A fitted model's guesses for materials that may not exist

yttrium silver magnesium fluoride (YAgMgF6) [No. 102], Y-site Zr (Zr_Y), in the growth that favours it most by ML-r2SCAN with HSE06 band edges (remark: further charges may be stable) → formation energy at the VBM for charge state +1 -0.95 eV
SrPTe3 [No. 14], P-site Sn (Sn_P), in the growth that favours it most by ML-r2SCAN+rVV10 with HSE06 band edges (remark: further charges may be stable) → formation energy at the VBM for charge state +1 0.79 eV
Cu3SbSe3 [No. 62], Se-site H (H_Se), in the growth that favours it most by ML-r2SCAN with HSE06 band edges (remark: further charges may be stable) → formation energy at the VBM for charge state +1 1.98 eV
ordered Mg0.75Zn0.25Te [No. 215], Zn-site Ho (Ho_Zn), in the growth that favours it most by ML-r2SCAN+rVV10 with HSE06 band edges (remark: further charges may be stable) → formation energy at the VBM for charge state +1 -0.41 eV